| Compound | Functional | Grain-boundary segregation free energy ΔG_seg [eV] |
|---|---|---|
| molybdenum containing dissolved magnesium at 400 kelvin | ML-DFT-r2SCAN | -0.6 |